Output of a DFT surrogate for real and hypothetical materials (not first-principles results)

Crystal	Symmetry	Functional	Remark	Result
Zn2InPN4	I-4	ML-DFT (r2SCAN)	-	total (electronic + ionic) dielectric constant 11.0
a-S-Sb-Se (31 at.% Sb and 29 at.% Se, balance S)	-	ML-DFT (r2SCAN)	a learned potential made the glass	ε(0) 20.1
NiRuGa	I4mm	ML-DFT (r2SCAN)	-	ωp 4.72 eV
TiNi2Ga/InGaP2(110)	-	ML-r²SCAN with HSE06 band edges	this method failed a lab check	Ec − EF at the interface 0.67 eV
Ni2NF	I213	ML-DFT (r2SCAN)	-	hole effective mass mp* 3.4 m_e
CuBiBr5	C2/c	ML-hybrid DFT (HSE06)	-	predicted band-gap energy 1.86 eV
GaRh3 (101) surface	P4/mbm	an ML model of the study of adsorption in HSE06 (starting from r²SCAN's structures)	-	CO adsorption energy (HSE06) -2.20 eV
bilayer MgAsSe3	-	ML-r²SCAN+rVV10	this method failed a lab check	work of separation 0.242 J/m^2
Al0.625Ga0.375As0.875P0.125/GaAs0.75Sb0.25 on ZnSe(001)	-	ML-HSE06 + SOC	this method failed a lab check	conduction band discontinuity ΔEc (positive if higher in GaAs0.75Sb0.25) -0.19 eV
NaBF4	I-4	ML-DFT (r2SCAN)	-	electronic part of the relative permittivity (εel) 1.86
Ba3Mo2O18P4	P-1	ML-hybrid DFT (HSE06)	-	electronic part of the relative permittivity (εel) 2.99
Au6TmCa2Ge6 (133) surface	Fmmm	an ML model of the study of adsorption in HSE06+D4 (starting from r²SCAN's structures)	-	hydrogen adsorption energy E_ads at the HSE06-D4 level -0.30 eV